Compound	Space group	System	Functional	Remark	Result
Ag3P11	Cm	-	ML-r2SCAN meta-GGA	without LO-TO splitting	highest phonon wavenumber at q = 0 (without LO–TO splitting) 486 cm^-1
BaSr3W4O4N8	P1	(010) surface	ML-r2SCAN meta-GGA	-	surface energy per unit area 1.32 J m⁻²
Mg2Ag5Sn (010)	Pbam	-	ML-r2SCAN+rVV10	-	workfunction 4.28 eV
Zn2TlAl3S8	R-3m	-	ML-r2SCAN meta-GGA	without LO-TO splitting	highest phonon wavenumber at q = 0 (without LO–TO splitting) 419 cm^-1
Mn15Cu3Ir7O48	P321	-	ML-r2SCAN+U	-	predicted electronic band gap 0.00 eV
film of Zr(10-10) on Cu3TaS4(110)	-	-	ML-r2SCAN+rVV10	this method failed a lab check	work of separation W_sep 2.67 J m⁻²
Tm2Ge5O13	P-1	-	ML-r2SCAN+rVV10	-	hole effective mass 6.8 m_0
interface of In0.3125Al0.5625Ga0.125P with In0.5Al0.5As0.375P0.625 (substrate: GaAs(001))	-	-	ML-HSE06+SOC	this method failed a lab check	conduction band offset ΔEc (positive if lower in In0.3125Al0.5625Ga0.125P) 0.19 eV
amorphous Ta59Al22Lu19 oxide	-	-	ML-r2SCAN+rVV10	a learned potential made the glass	Young's modulus of elasticity 102 GPa
amorphous Al0.7Si0.3O1.65/4H-SiC	-	-	ML-r2SCAN with hybrid band edges	a learned potential made the glass; this method failed a lab check	conduction band discontinuity (Al0.7Si0.3O1.65 relative to 4H-SiC) 1.47 eV
amorphous Si92La8 oxynitride with 38% N	-	-	ML-r2SCAN with HSE06's shift	a learned potential made the glass; this method failed a lab check	predicted optical band gap Eg from the Tauc plot 5.20 eV
HfGe6	P-1	-	ML-r2SCAN meta-GGA	-	enthalpy of formation -0.09 eV/atom
YAlBi2	I4/mmm	-	ML-r2SCAN+rVV10	-	enthalpy of formation -0.43 eV/atom
K4Ca2Pu3CuO16	Cc	-	ML-r2SCAN meta-GGA	-	electron effective mass 8.5 m_0
interface of InAlAs (62.5% In) with InGaAs (62.5% In) (substrate: InP(001))	-	-	ML-HSE06+SOC	this method failed a lab check	conduction band offset ΔEc (positive if lower in In0.625Al0.375As) -0.43 eV
Pd3Zn7 (100)	C2/m	-	ML-r2SCAN meta-GGA	-	workfunction 4.24 eV